Machine-learning estimates, not calculations

Cmcm YGe3(010) on P-4m2 AlGaAs2(001) [zincblende (100)] / estimated r²SCAN+rVV10 (remark: this method failed a lab check: work of separation) / work of interfacial separation 2.1 J m⁻²
hexagonal PtSb(10-11) on top of hexagonal BeO(10-10) / estimated r²SCAN+rVV10 (remark: this method failed a lab check: work of separation) / work of interfacial separation 0.6 J m⁻²
cubic ScPdSb(100) on top of cubic ScNiSb(100) / estimated r²SCAN+rVV10 / work of interfacial separation 2.4 J m⁻²
Rh(111) on BeAl2O4(101) (olivine structure) / estimated r²SCAN+rVV10 (remark: this method failed a lab check: a work of adhesion's change between two substrates) / work of separation (WoS) 1.4 J m⁻²
monoclinic Ni3Sn4(001) on top of orthorhombic ScGe2(010) / estimated r²SCAN+rVV10 / work of interfacial separation 2.1 J m⁻²
orthorhombic Cr3C2(100) on top of hexagonal Ti(10-11) / estimated r²SCAN+rVV10 / work of interfacial separation 5.3 J m⁻²
fcc Au(111) on top of cubic AlAs(111)A / estimated r²SCAN+rVV10 (remark: this method failed a lab check: work of separation) / work of interfacial separation 1.9 J m⁻²
monoclinic TaSb2(10-1) on top of cubic Ca3SnO(110) / estimated r²SCAN+rVV10 (remark: this method failed a lab check: work of separation) / work of interfacial separation 1.1 J m⁻²
tetragonal CoPt(001) on top of emplectite BiCuS2(001) / estimated r²SCAN+rVV10 (remark: this method failed a lab check: work of separation) / work of interfacial separation 2.6 J m⁻²
Ga(010) on MoN(10−11) (δ-MoN structure) / estimated r²SCAN+rVV10 (remark: this method has passed no lab check, and failed one on pairs that react) / work of separation (WoS) 2.5 J m⁻²
bcc Cr(100) on top of orthorhombic P(010) / estimated r²SCAN+rVV10 (remark: this method failed a lab check: work of separation) / work of interfacial separation 3 J m⁻²
cubic CsF(100) on top of lorándite TlAsS2(001) / estimated r²SCAN+rVV10 / work of interfacial separation 0.3 J m⁻²
P63/mcm Nb5N6(0001) on Fm-3m ScS(100) / estimated r²SCAN+rVV10 / work of interfacial separation 1.3 J m⁻²
orthorhombic SrZrO3(010) on top of tetragonal AgLaOS(102) / estimated r²SCAN+rVV10 / work of interfacial separation 1.5 J m⁻²
hexagonal V2AlC(0001) on top of chalcopyrite AgAlTe2(103) / estimated r²SCAN+rVV10 (remark: this method failed a lab check: work of separation) / work of interfacial separation 2.6 J m⁻²
Pmmn Ag3Sn(021) on P4/mbm Hf3Si2(111) / estimated r²SCAN+rVV10 / work of interfacial separation 2.8 J m⁻²
Al(111)/YB2(10−11) / estimated r²SCAN+rVV10 (remark: this method has passed no lab check, and failed one on pairs that react) / work of separation (WoS) 2.4 J m⁻²
L10 MnPt(110) on top of tetragonal ZrAl3(101) / estimated r²SCAN+rVV10 / work of interfacial separation 3.6 J m⁻²
tetragonal PrSF(001) on top of orthorhombic Bi2TeO5(100) / estimated r²SCAN+rVV10 / work of interfacial separation 0.6 J m⁻²
tetragonal HgCdTe2(001) [zincblende (100)] on top of monoclinic Al2O3(100) / estimated r²SCAN+rVV10 / work of interfacial separation 0.3 J m⁻²
NaTl-type LiGa(100) on top of orthorhombic YCuS2(100) / estimated r²SCAN+rVV10 (remark: this method failed a lab check: work of separation) / work of interfacial separation 0.9 J m⁻²
orthorhombic Zr3AlN(001) on top of orthorhombic CaZrO3(100) / estimated r²SCAN+rVV10 (remark: this method failed a lab check: work of separation) / work of interfacial separation 2 J m⁻²